Output of a DFT surrogate for possibly hypothetical materials (not simulated directly).

Calculations on amorphous Mg$_{0.7}$Ga$_{0.3}$O$_{1.15}$ on GaN with ML-r²SCAN with hybrid band edges (remark: a learned potential made the glass; this method failed a lab check) yield a conduction band offset (Mg$_{0.7}$Ga$_{0.3}$O$_{1.15}$ minus GaN) of 0.67 eV. Calculations on Immm V3B4(110) on Fm-3m K2Te(110) with ML-r²SCAN+rVV10 with HSE06 band edges (remark: this method failed a lab check) yield a φ$_{Bn}$ of 0.52 eV. With ML-r2SCAN, we obtain for tetragonal Mg$_{3}$La$_{2}$Ba in P4/mmm a bulk modulus B$_{0}$ of 25.9 GPa. Calculations on the (01-11) surface of Zr4Ti2Ni3As6 in P3m1 with ML-r2SCAN yield a surface energy of 1.39 J/m².